Approximate values from a learned model for materials that may not exist

| compound | method | remark | hole barrier from the first layer into the second [eV] |
|---|---|---|---|
| SrSnO3/BaZrO3 interface on BaSnO3(001) | an ML model of a dielectric-dependent hybrid+SOC | this method failed a lab check | -0.18 |
| YScO3/SrHfO3 interface on PbZr0.5Hf0.5O3(001) | an ML model of a dielectric-dependent hybrid+SOC | this method failed a lab check | 0.62 |
| KTaO3/LaScO3 interface on Ba0.5Pb0.5ZrO3(001) | an ML model of a dielectric-dependent hybrid+SOC | this method failed a lab check | 0.22 |
| La0.5Bi0.5LuO3/K0.5Na0.5Ta0.75Nb0.25O3 interface on BaSnO3(001) | an ML model of a dielectric-dependent hybrid+SOC | this method failed a lab check | 0.73 |
| KTa0.5Nb0.5O3/KNb0.5Sb0.5O3 interface on K0.5Na0.5TaO3(001) | an ML model of a dielectric-dependent hybrid+SOC | this method failed a lab check | 0.33 |
| PbSnO3/AgTa0.5Nb0.5O3 interface on KNbO3(001) | an ML model of a dielectric-dependent hybrid+SOC | this method failed a lab check | -0.16 |
| SrHfO3/Y0.5Bi0.5ScO3 interface on Y0.5Bi0.5ScO3(001) | an ML model of a dielectric-dependent hybrid+SOC | this method failed a lab check | -1.42 |
| β-Al0.75In0.25GaO3/β-Al1.25In0.25Ga0.5O3 interface on β-Al0.25Ga1.75O3(010) | an ML model of a dielectric-dependent hybrid+SOC | this method failed a lab check | 0.16 |
| NaSbO3/LaScO3 interface on BaSnO3(001) | an ML model of a dielectric-dependent hybrid+SOC | this method failed a lab check | -0.33 |
| PbTiO3/KNbO3 on LaAl0.75Sc0.25O3(001) | an ML model of a dielectric-dependent hybrid+SOC | this method failed a lab check | 1.27 |
| Ca0.5Pb0.5SnO3/CaSnO3 interface on LaScO3(001) | an ML model of a dielectric-dependent hybrid+SOC | this method failed a lab check | 1.36 |
| K0.5Na0.5TaO3/SrHf0.25Sn0.75O3 interface on KTa0.5Nb0.5O3(001) | an ML model of a dielectric-dependent hybrid+SOC | this method failed a lab check | 0.46 |
| YScO3/YInO3 interface on SrTiO3(001) | an ML model of a dielectric-dependent hybrid+SOC | this method failed a lab check | -0.20 |
| SrSnO3/SrHfO3 interface on Ca0.5Pb0.5HfO3(001) | an ML model of a dielectric-dependent hybrid+SOC | this method failed a lab check | -0.17 |
| SrSn0.75Ti0.25O3/La0.5Y0.5Al0.75Ga0.25O3 interface on PbSnO3(001) | an ML model of a dielectric-dependent hybrid+SOC | this method failed a lab check | -0.24 |
| β-AlGaO3/β-Al1.5Ga0.5O3 on β-InGaO3(010) | an ML model of a dielectric-dependent hybrid+SOC | this method failed a lab check | 0.16 |
| AgTa0.75Sb0.25O3/KNb0.25Sb0.75O3 interface on SrZrO3(001) | an ML model of a dielectric-dependent hybrid+SOC | this method failed a lab check | 0.46 |
| β-Al1.5In0.25Ga0.25O3/β-Al0.5In0.25Ga1.25O3 interface on β-Al0.5In0.25Ga1.25O3(−201) | an ML model of a dielectric-dependent hybrid+SOC | this method failed a lab check | -0.34 |
| PbHf0.75Ti0.25O3/SrZrO3 interface on LaSc0.5In0.5O3(001) | an ML model of a dielectric-dependent hybrid+SOC | this method failed a lab check | 1.27 |
| β-(Al0.625Ga0.375)2O3/β-Ga2O3 interface on β-Al0.5In0.25Ga1.25O3(010) | an ML model of a dielectric-dependent hybrid+SOC | this method failed a lab check | -0.07 |
| K0.5Na0.5Ta0.75Nb0.25O3/Sr0.5Pb0.5Hf0.5Ge0.5O3 interface on NdGaO3(001) | an ML model of a dielectric-dependent hybrid+SOC | this method failed a lab check | -1.13 |
| PbZr0.25Hf0.75O3/LaScO3 interface on PbHf0.75Ti0.25O3(001) | an ML model of a dielectric-dependent hybrid+SOC | this method failed a lab check | 0.80 |
| β-Al1.25In0.25Ga0.5O3/β-(Al0.375Ga0.625)2O3 interface on β-Al0.75Lu0.5Sc0.75O3(010) | an ML model of a dielectric-dependent hybrid+SOC | this method failed a lab check | -0.17 |
| KTaO3/BaSnO3 interface on SrZrO3(001) | an ML model of a dielectric-dependent hybrid+SOC | this method failed a lab check | 0.46 |